Q: What does ML-r2SCAN+U give for RaCrF7 (space group P2_1/c)?
A: The elastic shear modulus is 13.4 GPa.

Q: What does ML-HSE06 + spin-orbit coupling give for the junction between InGaAs (In content 93.75%) and In0.4375Al0.5625As0.1875Sb0.8125 grown on InAs(110) (remark: this method failed a lab check)?
A: The E_c(In0.4375Al0.5625As0.1875Sb0.8125) - E_c(In0.9375Ga0.0625As) is 1.24 eV.

Task: estimate the ML-r2SCAN+rVV10 result for the Ta-terminated Ta2B(001)/Co(0001) interface (remark: this method failed a lab check).
Answer: ideal work of separation 5.08 J/m²

Q: What does ML-r2SCAN give for the Fe2SnGe (20-21) surface (space group P6/mmm)?
A: The r2SCAN-calculated adsorption energy E_ads for H2O is -0.53 eV.